ML estimates for real and hypothetical materials (not calculations)

- rhombohedral Ra2ZrW2N6 in No. 166: ML-r2SCAN + SOC valence spin splitting 0.00 meV